| crystal | space group | case | theory | remark | result |
|---|---|---|---|---|---|
| nickel bromide (NiBr2) | Pa-3, no. 205 | (100) surface plane, from the bulk band edges | ML-r2SCAN | - | ionisation energy 6.87 eV |
| crystalline VC on amorphous Al2O3 | - | - | ML-r2SCAN | a learned potential made the glass | ideal work of separation with unrelaxed surfaces 0.85 J/m² |
| germanium monosulfide (GeS) | Pnma, no. 62 | Ga on the Ge site | an ML model of the study of a defect (r2SCAN+rVV10, against HSE06's band edges) | further charges may be stable | E_form (mid-gap Fermi level, growth conditions favoring the defect) 0.91 eV |
| a-Ge12Si7Te75Se6 | - | - | ML-r2SCAN+D3 | a learned potential made the glass | E_form 0.05 eV per atom |
| Ni2Sn3O8 | C2/c, no. 15 | (110) surface plane | ML-r2SCAN | - | E_surf 1.18 J/m² |
| ZrTaN2 | R-3m | (10-14) surface | an ML model of the study of adsorption in HSE06+D4 (starting from r2SCAN's structures) | - | hydrogen adsorption energy E_ads at the HSE06-D4 level -0.60 eV |
| Al2Ti3N4 | P-3m1 | - | ML-PBEsol | - | K0 222 GPa |
| hafnium germanate (HfGeO4) | I41/amd, no. 141 | - | ML-PBE0 | - | ΔHf -2.70 eV per atom |
| Na8Ni2SeSO12 | C2 | - | ML-HSE06 | - | electronic part of the relative permittivity (εel) 2.90 |
| Cd6SnO8 | Fm-3m | - | ML-r2SCAN, quasi-harmonic to first order | - | r²SCAN orientation-averaged coefficient of linear thermal expansion at room temperature 10.5 ppm/K |
| cubic ScPt3(100)/hexagonal Pt2Ge(11-21) junction | - | - | ML-r2SCAN+rVV10 | this method failed a lab check | interface separation energy 3.76 J/m² |
| tin disulfide (SnS2) | P63mc, no. 186 | N on the S site | ML-HSE06 | further charges may be stable | donor level (+/0) above Ev 0.99 eV |